Machine-learning estimates for real and hypothetical materials (not calculations)

Ba2SnTe2F2 (space group P-4m2) by ML-r2SCAN+rVV10 => estimated least direct gap slope with log volume 1.8 eV
Ca3SeS2 (space group P-3m1) by ML-r2SCAN+rVV10 => estimated least direct gap slope with log volume 1.6 eV
SrCl2 (space group Pnma) by ML-r2SCAN+rVV10 => estimated least direct gap slope with log volume 0.0 eV
Sc2O3(TeO4) (space group P1) by ML-r2SCAN => estimated least direct gap slope with log volume 0.2 eV
CeAl4O6(OH)2Br (space group Cc) by ML-r2SCAN+U => estimated least direct gap slope with log volume 0.5 eV
SiTeSe (space group I41/acd) by ML-r2SCAN => estimated least direct gap slope with log volume 2.0 eV
Rb6Ge8IrAu (space group Pmmn) by ML-r2SCAN => estimated least direct gap slope with log volume 0.1 eV
LiSr3Y(PO4)3F (space group P-3) by ML-r2SCAN => estimated least direct gap slope with log volume -5.7 eV